A fitted model's guesses for materials that may not exist.

With ML-r2SCAN with hybrid band edges, we obtain for the GaN–a-Al<sub>0.6</sub>Ti<sub>0.4</sub>N<sub>1.13</sub> interface (remark: a learned potential made the glass; this method failed a lab check) an electron injection barrier of 0.32 eV.